Machine-learning estimates, not calculations

{"formula": "beta-Ga₂O₃", "case": "Sr at the Ga position next to Ca at the Ga position", "xc": "estimated HSE06 hybrid DFT", "binding energy of the complex for Ca_Ga[1-] + Sr_Ga[0] -> (Ca_Ga–Sr_Ga)[1-] (> 0 is attractive) [eV]": 0.24}